Crystal, Method, Remark, Unrelaxed work of separation [J/m2]
"HfO₂ with a crystalline Ti₃ZrN₄ overlayer, interfacial oxygen 4.5 nm⁻²", ML-r²SCAN, a learned potential made the glass, 4.59
ZrO₂ with a LuTa overlayer, ML-r²SCAN, a learned potential made the glass, 4.28